Machine-learning estimates, not calculations

crystal & symmetry & system & functional & remark & result \\
\hline
HfO2 & Pca21 & In on Hf's site next to Zr on Hf's site & estimated hybrid DFT (HSE06) & shallow levels aren't counted & transition level above valence band (+1/0) 0.47 eV \\
gallium(III) nitride & - & complex formed by a nickel interstitial and zinc replacing gallium & ML-hybrid DFT (HSE06) & shallow levels aren't counted & transition level above valence band (0/-1) 2.48 eV \\